| formula | symmetry | system | functional | remark | ionization potential (IP) [eV] |
|---|---|---|---|---|---|
| trigonal Ca(BrO3)2 (10-12) | No. 147 | - | ML-r²SCAN | - | 7.30 |
| monoclinic Mn3Ti4Mo3O20 (1 1 -1) | No. 13 | - | ML-r²SCAN | - | 5.88 |
| CdCr2Se4 | Fd-3m | (110) surface | ML-r2SCAN+U+rVV10 | - | 5.29 |
| rhombohedral KLuS2 (0001) | No. 166 | - | ML-r²SCAN | - | 1.82 |
| orthorhombic Cs2WO4 (0 0 1) | No. 62 | - | ML-r2SCAN+rVV10 | - | 5.82 |
| Na3Li3Er2Lu4O12 | P2/m | (001) surface | ML-r2SCAN+rVV10 | 4f levels left out | 3.25 |
| orthorhombic Na2CuO2 (1 5 0) | No. 36 | - | ML-r2SCAN+U | - | 3.28 |
| ScBO3 | Pnma | (210) surface | ML-r²SCAN | - | 7.14 |